Crystal	Method	Remark	Result
SiGe (Ge content 75%)/SiGe (Ge content 12.5%) heterojunction (substrate: Si0.25Ge0.75(001))	ML-HSE06 + spin-orbit coupling	this method failed a lab check	valence band step from Si0.875Ge0.125 to Si0.25Ge0.75 0.34 eV
In0.9375Ga0.0625As/In0.625Al0.375As0.75Sb0.25 on GaAs(001)	ML-HSE06 + spin-orbit coupling	this method failed a lab check	valence band step from In0.625Al0.375As0.75Sb0.25 to In0.9375Ga0.0625As -0.12 eV
GeSn (Sn content 6.25%)/SiGe (Ge content 3.125%) heterojunction (substrate: Ge(001))	ML-HSE06 + spin-orbit coupling	this method failed a lab check	valence band step from Si0.96875Ge0.03125 to Ge0.9375Sn0.0625 0.64 eV
ZnSeTe (Te content 43.75%)/In0.8125Al0.0625Ga0.125P heterojunction (substrate: Ge(110))	ML-HSE06 + spin-orbit coupling	this method failed a lab check	valence band step from In0.8125Al0.0625Ga0.125P to ZnSe0.5625Te0.4375 0.11 eV
InAlAs (In content 50%)/AlAsSb (Sb content 68.75%) heterojunction (substrate: MgS0.75Te0.25(001))	ML-HSE06 + spin-orbit coupling	this method failed a lab check	valence band step from AlAs0.3125Sb0.6875 to In0.5Al0.5As -0.56 eV
AlGaAs (Al content 56.25%)/SiGe (Ge content 40.625%) heterojunction (substrate: InP(001))	ML-HSE06 + spin-orbit coupling	this method failed a lab check	valence band step from Si0.59375Ge0.40625 to Al0.5625Ga0.4375As -0.45 eV
In0.5Al0.0625Ga0.4375As0.75P0.25/In0.5Al0.5As on InP(001)	ML-HSE06 + spin-orbit coupling	this method failed a lab check	valence band step from In0.5Al0.5As to In0.5Al0.0625Ga0.4375As0.75P0.25 0.18 eV
GaAsP (P content 31.25%)/In0.4375Al0.5Ga0.0625As0.6875P0.3125 heterojunction (substrate: InP(001))	ML-HSE06 + spin-orbit coupling	this method failed a lab check	valence band step from In0.4375Al0.5Ga0.0625As0.6875P0.3125 to GaAs0.6875P0.3125 0.45 eV
GaAs/SiGe (Ge content 28.125%) heterojunction (substrate: Si(001))	ML-HSE06 + spin-orbit coupling	this method failed a lab check	valence band step from Si0.71875Ge0.28125 to GaAs 0.22 eV
In0.4375Al0.5625As0.875Sb0.125/InGaAs (In content 31.25%) heterojunction (substrate: In0.5Ga0.5As(001))	ML-HSE06 + spin-orbit coupling	this method failed a lab check	valence band step from In0.3125Ga0.6875As to In0.4375Al0.5625As0.875Sb0.125 -0.16 eV
AlGaSb (Al content 56.25%)/GaPSb (Sb content 62.5%) heterojunction (substrate: InP0.5Sb0.5(110))	ML-HSE06 + spin-orbit coupling	this method failed a lab check	valence band step from GaP0.375Sb0.625 to Al0.5625Ga0.4375Sb -0.19 eV
InGaAs (In content 31.25%)/In0.3125Al0.1875Ga0.5As heterojunction (substrate: In0.375Al0.625As(001))	ML-HSE06 + spin-orbit coupling	this method failed a lab check	valence band step from In0.3125Al0.1875Ga0.5As to In0.3125Ga0.6875As 0.11 eV
ZnSe/Al0.0625Ga0.9375As0.75Sb0.25 heterojunction (substrate: GaAs(110))	ML-HSE06 + spin-orbit coupling	this method failed a lab check	valence band step from Al0.0625Ga0.9375As0.75Sb0.25 to ZnSe -1.36 eV
In0.5Ga0.5As0.9375Sb0.0625/Al0.5Ga0.5As0.4375Sb0.5625 heterojunction (substrate: InP(001))	ML-HSE06 + spin-orbit coupling	this method failed a lab check	valence band step from Al0.5Ga0.5As0.4375Sb0.5625 to In0.5Ga0.5As0.9375Sb0.0625 -0.15 eV
AlAs0.5P0.3125Sb0.1875/Al0.125Ga0.875As on GaAs(001)	ML-HSE06 + spin-orbit coupling	this method failed a lab check	valence band step from Al0.125Ga0.875As to AlAs0.5P0.3125Sb0.1875 -0.23 eV
MgSe/InAlP (In content 75%) heterojunction (substrate: InP(001))	ML-HSE06 + spin-orbit coupling	this method failed a lab check	valence band step from In0.75Al0.25P to MgSe -1.31 eV
Hg0.375Zn0.625S0.625Se0.375/HgZnSe (Hg content 31.25%) heterojunction (substrate: InP(001))	ML-HSE06 + spin-orbit coupling	this method failed a lab check	valence band step from Hg0.3125Zn0.6875Se to Hg0.375Zn0.625S0.625Se0.375 -0.16 eV
InGaAs (In content 68.75%)/In0.3125Al0.3125Ga0.375As0.125P0.875 heterojunction (substrate: InP(001))	ML-HSE06 + spin-orbit coupling	this method failed a lab check	valence band step from In0.3125Al0.3125Ga0.375As0.125P0.875 to In0.6875Ga0.3125As 0.34 eV
GaAsP (P content 6.25%)/GaAsSb (Sb content 31.25%) heterojunction (substrate: GaAs(110))	ML-HSE06 + spin-orbit coupling	this method failed a lab check	valence band step from GaAs0.6875Sb0.3125 to GaAs0.9375P0.0625 -0.52 eV
In0.1875Al0.8125As0.8125Sb0.1875/InP heterojunction (substrate: In0.47Al0.53As(110))	ML-HSE06 + spin-orbit coupling	this method failed a lab check	valence band step from InP to In0.1875Al0.8125As0.8125Sb0.1875 0.26 eV
InGaP (In content 87.5%)/AlAsSb (Sb content 87.5%) heterojunction (substrate: In0.625Al0.375As(001))	ML-HSE06 + spin-orbit coupling	this method failed a lab check	valence band step from AlAs0.125Sb0.875 to In0.875Ga0.125P -0.67 eV
Al0.125Ga0.875As0.6875Sb0.3125/Al0.25Ga0.75As0.75Sb0.25 heterojunction (substrate: InP(001))	ML-HSE06 + spin-orbit coupling	this method failed a lab check	valence band step from Al0.25Ga0.75As0.75Sb0.25 to Al0.125Ga0.875As0.6875Sb0.3125 0.10 eV
InP/In0.75Al0.25As on AlAs0.5Sb0.5(001)	ML-HSE06 + spin-orbit coupling	this method failed a lab check	valence band step from In0.75Al0.25As to InP -0.34 eV
ZnS0.5Te0.5/In0.25Al0.75As0.5625Sb0.4375 on GaAs(001)	ML-HSE06 + spin-orbit coupling	this method failed a lab check	valence band step from In0.25Al0.75As0.5625Sb0.4375 to ZnS0.5Te0.5 -0.83 eV
InAlSb (In content 18.75%)/HgMgS (Hg content 68.75%) heterojunction (substrate: InP(001))	ML-HSE06 + spin-orbit coupling	this method failed a lab check	valence band step from Hg0.6875Mg0.3125S to In0.1875Al0.8125Sb 1.52 eV
InGaAs (In content 68.75%)/In0.25Al0.75As0.875Sb0.125 heterojunction (substrate: InP(001))	ML-HSE06 + spin-orbit coupling	this method failed a lab check	valence band step from In0.25Al0.75As0.875Sb0.125 to In0.6875Ga0.3125As 0.23 eV
In0.1875Al0.8125As0.1875P0.8125/AlAs heterojunction (substrate: AlAs0.25P0.75(110))	ML-HSE06 + spin-orbit coupling	this method failed a lab check	valence band step from AlAs to In0.1875Al0.8125As0.1875P0.8125 -0.36 eV
Al0.1875Ga0.8125As0.0625Sb0.9375/In0.8125Al0.1875As0.75Sb0.25 heterojunction (substrate: GaSb(001))	ML-HSE06 + spin-orbit coupling	this method failed a lab check	valence band step from In0.8125Al0.1875As0.75Sb0.25 to Al0.1875Ga0.8125As0.0625Sb0.9375 0.35 eV
In0.375Ga0.625P0.3125Sb0.6875/GaAsSb (Sb content 37.5%) heterojunction (substrate: InAs(110))	ML-HSE06 + spin-orbit coupling	this method failed a lab check	valence band step from GaAs0.625Sb0.375 to In0.375Ga0.625P0.3125Sb0.6875 -0.01 eV
ZnCdSe (Zn content 43.75%)/In0.5Al0.0625Ga0.4375As heterojunction (substrate: InP(110))	ML-HSE06 + spin-orbit coupling	this method failed a lab check	valence band step from In0.5Al0.0625Ga0.4375As to Zn0.4375Cd0.5625Se -0.85 eV
MgS0.375Se0.3125Te0.3125/MgSe0.9375Te0.0625 on Zn0.625Cd0.375Se(001)	ML-HSE06 + spin-orbit coupling	this method failed a lab check	valence band step from MgSe0.9375Te0.0625 to MgS0.375Se0.3125Te0.3125 0.46 eV
Ge/CdMgS (Cd content 12.5%) heterojunction (substrate: AlAs(001))	ML-HSE06 + spin-orbit coupling	this method failed a lab check	valence band step from Cd0.125Mg0.875S to Ge 2.54 eV